Surrogate-model predictions

We ran ML-r2SCAN+rVV10 on monoclinic Pt5Se4(001) on top of orthorhombic KAs(001) (remark: this method failed a lab check: work of separation) and found that its work of separation (WoS) is 0.7 J/m².
We ran ML-r2SCAN+rVV10 on hexagonal titanium diboride (10-12) on top of orthorhombic ditungsten carbide (101) and found that its work of separation (WoS) is 4.9 J/m².
When rhombohedral Ca2PI(0001) on top of rhombohedral RbLuSe2(0001) is calculated with ML-r2SCAN+rVV10, the work of separation (WoS) is 0.2 J/m².
We ran ML-r2SCAN+rVV10 on cubic zinc sulfide (110) on top of trigonal calcium iodide (0001) and found that its work of separation (WoS) is 0.2 J/m².
We ran ML-r2SCAN+rVV10 on orthorhombic zirconium monogermanide (010) on top of rhombohedral nickel(II) sulfide (11-20) and found that its work of separation (WoS) is 2.4 J/m².
When orthorhombic AlInN2(110) [wurtzite (10-10)] on top of orthorhombic BaPdS2(010) is calculated with ML-r2SCAN+rVV10, the work of separation (WoS) is 1.6 J/m².
We ran ML-r2SCAN+rVV10 on cubic iron(II,III) oxide (110) on top of hexagonal manganese bismuth (10-10) and found that its work of separation (WoS) is 1.3 J/m².
We ran ML-r2SCAN+rVV10 on cubic LiGa(111) on top of orthorhombic BaPd(111) and found that its work of separation (WoS) is 1.1 J/m².
We ran ML-r2SCAN+rVV10 on hexagonal molybdenum mononitride (10-10) on top of tetragonal lanthanum oxyfluoride (100) (remark: this method failed a lab check: work of separation) and found that its work of separation (WoS) is 1.1 J/m².
When P6/mmm NdGa2(10-12) on Fm-3m NaCl(100) is calculated with ML-r2SCAN+rVV10 (remark: this method failed a lab check: work of separation), the work of separation (WoS) is 0.5 J/m².
We ran ML-r2SCAN+rVV10 on rhombohedral B13C2(01-12) on top of cubic niobium(110) and found that its work of separation (WoS) is 5 J/m².
When Pmmn Cu3Ge(100) on Pmc21 AlInN2(110) [wurtzite (10-10)] is calculated with ML-r2SCAN+rVV10 (remark: this method failed a lab check: work of separation), the work of separation (WoS) is 1.7 J/m².